Surrogate-model predictions

{"compound": "AgMg(110) on HfGeO4(112) (scheelite structure)", "method": "ML-predicted r2SCAN+rVV10", "remark": "this method failed a lab check: a work of adhesion's change between two substrates", "work of separation [J/m²]": 1.88}
{"compound": "ThP(100) on top of SiSe₂(110)", "method": "ML-predicted r2SCAN+rVV10", "remark": "this method failed a lab check: work of separation", "work of separation [J/m²]": 0.47}
{"compound": "AlN(0001)A on top of Ba₂BiSbO₆(0001)", "method": "ML-predicted r2SCAN+rVV10", "work of separation [J/m²]": 2.52}
{"compound": "AlAs(111)A on top of Ba₂NF(0001)", "method": "ML-predicted r2SCAN+rVV10", "work of separation [J/m²]": 1.34}
{"compound": "Ni₂Ge(001) on top of K₂HgO₂(110)", "method": "ML-predicted r2SCAN+rVV10", "remark": "this method failed a lab check: work of separation", "work of separation [J/m²]": 1.31}
{"compound": "FeNi₃(110) on top of rhombohedral GeTe(11-20)", "method": "ML-predicted r2SCAN+rVV10", "remark": "this method failed a lab check: work of separation", "work of separation [J/m²]": 2.63}
{"compound": "MnGa(001) on top of Ba₂HfS₄(001)", "method": "ML-predicted r2SCAN+rVV10", "remark": "this method failed a lab check: work of separation", "work of separation [J/m²]": 1.1}
{"compound": "YRh₂(100) on top of Zr₂Si(101)", "method": "ML-predicted r2SCAN+rVV10", "work of separation [J/m²]": 4.23}